Ca3In2Te4 (space group P-3m1, no. 164), In vacancy defect, growth conditions giving the lowest defect formation energy | ML-r2SCAN with HSE06 band edges (remark: further charges may be stable) | formation energy with Fermi level in mid gap: -0.6 eV